Estimates, from a fitted model

Columns: ML-estimated linear expansion coefficient [10⁻⁶/K]; ML-estimated fusion temperature [K]; ML-estimated highest Γ-point phonon frequency [cm-1]; ML-estimated atomic volume [Å³ per atom]
CuSb 16.6 805 188 19.56
SbBr5 (#14) 35.1 317 267 36.5
CeIn5Pt 15.8 1326 179 23.8
K24Sb136 20.6 602 178 34.8
In3O5Tl 10.7 1593 624 14.23
TaNbGaC 7.9 2246 634 14.10
PdTaO2 (R-3m) 6.8 1923 693 12.36
CaAgTlF6 20.8 934 434 13.99